the interface between K(110) and CaWO4(112) (scheelite type) was studied in ML-r2SCAN+rVV10 with HSE06 band edges, where its n-type Schottky barrier height equals 0.4 eV.
Al0.9375Ga0.0625Sb/In0.3125Ga0.6875As0.25Sb0.75 on AlAs(001) was studied in ML-HSE06 + spin-orbit coupling (remark: this method failed a lab check), where its CBO (In0.3125Ga0.6875As0.25Sb0.75 relative to Al0.9375Ga0.0625Sb) equals 0.0 eV.